Surrogate-model predictions

ML-predicted hybrid DFT (HSE06) gives interstitial lithium next to interstitial copper in low quartz (SiO$_{2}$) a binding energy (positive if they attract) (Fermi level at the conduction band's bottom) of -0.05 eV.